Estimates for ideal, clean interfaces

We ran ML-predicted r2SCAN+rVV10 on Ba3Nb2O8(01-12) (R-3m) covered by Ta4AlC3(0001) (P63/mmc) (remark: this method failed a lab check: work of separation) and found that its W_sep is 1.18 J/m^2.
We ran ML-predicted r2SCAN+rVV10 on Pm-3m NiAl(110) on C2/m Nb2Se(100) and found that its W_sep is 2.09 J/m^2.
We ran ML-predicted r2SCAN+rVV10 on ZrGe(110) (Pnma) covered by NbC(100) (Fm-3m) and found that its W_sep is 1.97 J/m^2.
When Im-3m Ir3Ge7(100) on Fm-3m PaAs(100) is calculated with ML-predicted r2SCAN+rVV10, the W_sep is 2.13 J/m^2.